# Output of a DFT surrogate

SMg2Ni9 (R-3m, rhombohedral)
functional: ML-r2SCAN meta-GGA
crystal binding energy relative to isolated atoms: 4.2 eV per atom

Ca2(SeO4)F2 (C2/c)
functional: ML-r2SCAN meta-GGA
highest LO phonon frequency at Γ: 931 cm^-1

PtCu2 (I4_1/amd, tetragonal)
functional: ML-r2SCAN meta-GGA
450 nm reflectance: 59 %

Ga2GeSe2 (Cc, monoclinic), Se_Ga center, growth conditions most conducive to defect formation
functional: ML-r²SCAN+rVV10 with HSE06 band edges
remark: further charges may be stable
E_f(q = 0, EF = E_VBM): 2.5 eV

ZrIrPdSn (F-43m, cubic)
functional: ML-r2SCAN meta-GGA
interband part of Im ε(ω) at a photon energy of 2 eV: 14

Au2HfZn (Fm-3m)
functional: ML-DFT (PBEsol)
net magnetization: 0.00 μB per atom

Rh3PdSn2 (Pmc2_1, orthorhombic)
functional: ML-r2SCAN meta-GGA
net magnetization: 0.00 μB per atom

Zn2Co6ReC3 (P6/mmm, hexagonal)
functional: ML-r2SCAN meta-GGA
calculated density: 10 g cm⁻³

YAsSe3 (R3m, rhombohedral)
functional: ML-r²SCAN with spin–orbit coupling
spin-splitting strength α in the conduction band: 0.973 eV Å

Mg30SnVO32 (P4/mmm, tetragonal)
functional: ML-r²SCAN+U shifted to the HSE06 gap
optical constant n at 589 nm: 1.8

SrZnO2 (Pna21)
functional: ML-HSE06 hybrid DFT
αe: 6.5 Å³ per formula unit

IrGaSi (F-43m, cubic)
functional: ML-r2SCAN meta-GGA
net magnetization: 0.00 μB per atom